CsReBr4 (space group Pbca) / ML-r²SCAN+rVV10 / formation enthalpy -1.0 eV atom⁻¹
Sc-Ag-Al-V compound Sc₃AgAl₃V₂ (space group P6̄2m) / ML-DFT (r2SCAN) / formation enthalpy -0.3 eV atom⁻¹
NbSnTe₂₆Pb₁₆ (space group P1) / ML-r²SCAN+rVV10 / formation enthalpy -0.3 eV atom⁻¹
ZrGe₄N₂ (space group P3̄m1) / ML-r²SCAN+D4 / formation enthalpy -0.5 eV atom⁻¹